formula & functional & remark & result \\
\hline
amorphous Y$_2$O$_3$-Sc$_2$O$_3$ (41 mol% Sc$_2$O$_3$, balance Y$_2$O$_3$) & ML-r²SCAN & a learned potential made the glass & zero-frequency dielectric constant 19 \\
Os(0001)/rhombohedral oxyfluoride-type YOF(0001) interface & ML-r²SCAN+rVV10 & this method failed a lab check & W$_{sep}$ 0.6 J/m^2 \\